Properties predicted by machine learning for known or invented materials.

AgMg2GaTe4 [I-42m], V on Mg's site / ML-hybrid DFT (HSE06) (remark: further charges may be stable) / transition level above valence band (+1/0) 0.62 eV
YBi3O4Cl4 [Pmm2], interstitial Cl / ML-hybrid DFT (HSE06) (remark: further charges may be stable) / transition level above valence band (+1/0) 1.44 eV